DyRh3Cu (P-1) / ML-r2SCAN / bulk modulus K 174 GPa